Properties predicted by machine learning (not calculations):

At the ML-DFT-r2SCAN level, Mg$_{4}$IrSe$_{3}$ [Pmm2] shows a B/G of 2.42.
According to ML-r²SCAN+rVV10, a CaMg$_{2}$N$_{2}$(0001)/Sb$_{2}$AsS$_{2}$(20$\bar{1}$) stack has a closest atomic contact across the interface of 2.13 Å.
At the ML-DFT-r2SCAN level, Ni$_{10}$Pt$_{3}$Rh$_{2}$ [C2/c] shows a largest atom-resolved magnetic moment of 0.99 μ_B.
At the ML-r²SCAN shifted to the HSE06 gap level, KNbMoO$_{6}$ [P3] shows an index of refraction at 589 nm for light polarized perpendicular to the c-axis of 2.16.
According to ML-DFT-r2SCAN, In$_{2}$Ru$_{2}$W$_{2}$O$_{9}$ [Pmmm] (at 300 K) has a 50% thermal conductivity accumulation frequency of 56.4 cm^-1.
According to ML-DFT-r2SCAN, a neutral vacancy on the iridium sublattice (V$_{\mathrm{Ir}}$) in Ba$_{2}$SrIr$_{2}$ [P4/mbm] (Ir-rich) has a change in net magnetic moment of 0.00 μ_B.
At the ML-DFT-r2SCAN level, Cr2InZn9 [P4/mmm] shows an ω$_{p}$,min of 4.05 eV.
At the ML-DFT-r2SCAN level, Ca$_{4}$Ag [I$\bar{4}$2d] shows a reflectance at 633 nm of 78.5 %.